Estimates for ideal, clean interfaces

formula & functional & remark & work of separation [J/m²] \\
\hline
Im-3m Li(100) on P-3m1 Co2AlSi2(01-11) & ML-r2SCAN+rVV10 & - & 2.02 \\
Ce(111)/Ta-terminated Ta$_{2}$AlC(0001) interface & ML-r2SCAN+rVV10 & this method has passed no lab check, and failed one on pairs that react & 3.59 \\
Cu$_{2}$CdGeSe$_{4}$(001) (I$\bar{4}$2m)/Ba$_{2}$ZrO$_{4}$(001) (I4/mmm) interface & ML-r2SCAN+rVV10 & - & 0.76 \\
Cmcm Pd3Te2(010) on Pa-3 RuS2(100) & ML-r2SCAN+rVV10 & this method failed a lab check: work of separation & 1.6 \\